Estimates, from a fitted model

For each compound: ML-estimated bulk modulus B [GPa]; ML-estimated Young's modulus E [gigapascals]; ML-estimated melting temperature [kelvin]; ML-estimated Debye θ [kelvin]
Ir3Si5Tb2 is 172 191 2066 337
B5Rh4 is 261 294 1822 519
BeSb2Sn is 55 75 929 275
Rh9Si4Sm is 211 232 1927 362
YS0.1Se0.9 is 85 93 2221 263
KO6Si2W is 91 119 1551 444
P2S is 11.9 23.5 666 237
ClSc is 38.0 58 1286 312
H2O5RbRe is 18.9 25.6 630 204
Al2PbSe8Si2 is 29.9 41.4 1130 201
Br3Fe2O13P is 39.4 52 717 309
GdSi2 is 91 112 1760 336
Mg0.3Mn0.7GeN2 is 161 195 1684 555
NaRb3Nb4H2O13 is 62 83 1141 334
NiO3P3 is 80 113 1114 455
Rb6S2Te3TlYb is 19.1 23.5 1042 136
Ag5ClF8 (I-4m2) is 45.1 23.2 636 168
H5K3Mg is 18.8 33.3 836 368
orthorhombic FeIS (#59) is 21.6 35.4 947 186
EuIr2SiY is 112 121 1836 218
Ba5Co2O16Te2W is 122 136 1766 358
H3Tb is 85 128 1385 430
Ge4Ir4Tb is 182 173 1762 264
NaAl0.7Fe0.3Ge2O6 is 105 124 1385 511
Nb0.708V0.177B2 is 265 542 3029 874
Mn4Cu0.6Au0.4 is 103 152 1376 353
C3Ga3Tm is 147 264 1713 515
BClCuK4O4 is 30.7 35.9 1045 269
Br2Pt is 18.6 22.6 677 123
Br9C3Sb is 9.5 11.5 354 117
Hg3O12Sb2SrY2 is 147 149 1605 363
AlBa2O6W is 166 236 2090 466